Estimated by a model fitted to DFT

Ta-terminated ε-Fe2N-structured Ta2N(0001) covered by Ti(0001)
functional: estimated r²SCAN+rVV10
remark: this method has passed no lab check, and failed one on pairs that react
work of interfacial separation per unit area: 5.1 J m-2

R-3c LaCuO3(01-12) on I4/m Zr5Te4(110)
functional: estimated r²SCAN+rVV10
interface separation energy: 4.7 J m-2